Task: estimate the ML-r2SCAN with HSE06 band edges result for Lu$_{3}$Si$_{5}$ deposited on O-terminated diamond(110) (remark: this method failed a lab check).
Answer: n-type Schottky barrier 2.91 eV

Task: estimate the ML model of the study of adsorption in HSE06 (starting from r2SCAN's structures) result for the (10$\bar{1}$) facet of Hg$_{6}$GeTe$_{5}$ in C2/m, #12.
Answer: HSE06 adsorption energy of H 0.40 eV

Q: What does ML-r²SCAN give for Ca$_{3}$CuIrS$_{6}$ in C2/c, #15?
A: The predicted bandgap is 0.00 eV.

Q: What does ML-r2SCAN+rVV10 with HSE06 band edges give for Ag(100)/monolayer GeS (remark: this method failed a lab check)?
A: The n-type Schottky barrier is 0.78 eV.

Task: estimate the ML-HSE result for a $\mathrm{O_{i}}$ center in CeTe$_{3}$O$_{8}$ in Ia$\bar{3}$, #206 (remark: further charges may be stable).
Answer: (0/-) defect level above the top of the valence band 1.84 eV

Task: estimate the ML-r²SCAN result for Nb$_{13.8}$Hf$_{9.6}$Y$_{6.1}$Zr$_{2.6}$O$_{67.9}$ glass (remark: a learned potential made the glass).
Answer: dielectric constant κ (static) 21.1

Task: estimate the ML-r²SCAN result for HfRu$_{2}$B$_{4}$ in Immm, #71.
Answer: compression modulus 290 GPa

Q: What does an ML model of a dielectric-dependent hybrid+SOC give for a β-Al$_{0.25}$In$_{0.25}$Ga$_{1.5}$O$_{3}$/β-Al$_{1.5}$In$_{0.25}$Ga$_{0.25}$O$_{3}$ heterostructure on β-Al$_{0.5}$In$_{0.5}$GaO$_{3}$($\bar{2}$01) (remark: this method failed a lab check)?
A: The valence band lineup (first layer measured from the second layer) is 0.33 eV.

Task: estimate the ML-HSE result for Rb$_{2}$KAg$_{3}$As$_{2}$ in P$\bar{1}$, #2.
Answer: predicted bandgap 1.71 eV

Q: What does ML-r²SCAN give for Li$_{12}$MgScAl$_{4}$ in Pmmn, #59?
A: The intraband plasma frequency is 3.58 eV.

Task: estimate the ML-r²SCAN result for the (001) facet of Cu$_{3}$NiO$_{4}$ in P$\bar{1}$, #2.
Answer: ionization energy 4.53 eV

Q: What does ML-r2SCAN with HSE06 band edges give for Fe$_{3}$Si deposited on Si(100) (remark: this method failed a lab check)?
A: The n-type Schottky barrier is 0.51 eV.

Q: What does ML-r2SCAN+U give for V$_{4}$O$_{3}$H$_{9}$ in P1, #1?
A: The compression modulus is 80 GPa.

Q: What does ML-r²SCAN give for the (11$\bar{1}$) facet of Lu$_{3}$NbO$_{7}$ in Cm, #8 (from the bulk band edges)?
A: The ionization energy is 6.56 eV.

Task: estimate the ML-r²SCAN result for crystalline MoPd deposited on a-Al$_{2}$O$_{3}$, interfacial oxygen 4.5 nm⁻² (remark: a learned potential made the glass; this method failed a lab check).
Answer: metal gate effective work function 5.22 eV

Task: estimate the ML-r2SCAN+rVV10 result for C$_{4}$H$_{2}$BrIN$_{2}$ in Pm, #6.
Answer: hole eff. mass 2.59 m_e

Q: What does ML-r2SCAN+rVV10 give for KLiZrSe3 in P21/m?
A: The m$_{e}$* is 0.91 m_e.

Q: What does ML-r2SCAN+rVV10 with HSE06 band edges give for graphite/monolayer InSe (remark: this method failed a lab check)?
A: The n-type Schottky barrier is 0.45 eV.

Task: estimate the ML-r²SCAN result for YCo$_{5}$ deposited on Si(110).
Answer: interface energy -0.06 J m-2

Task: estimate the ML-r2SCAN+rVV10 result for a dilute Al solute in C in P63/mmc.
Answer: enthalpy of solution from the pure element 6.03 eV

Task: estimate the ML-RPBE result for the (210) facet of CaIn$_{2}$As$_{2}$ in P2/m, #10.
Answer: CO adsorption energy using the revised PBE functional of Hammer, Hansen and Nørskov -0.11 eV

Q: What does ML-r²SCAN give for RhRu deposited on a-HfO$_{2}$ (remark: a learned potential made the glass; this method failed a lab check)?
A: The metal gate effective work function is 4.50 eV.

Q: What does ML-r2SCAN+rVV10 give for I4/mcm TlInTe2(100) on P63/mmc BN(0001) (remark: this method failed a lab check)?
A: The work of interfacial separation is 0.23 J m-2.

Q: What does ML-HSE give for Zn$_{3}$Ni$_{3}$Se$_{16}$ in R$\bar{3}$, #148?
A: The predicted bandgap is 0.00 eV.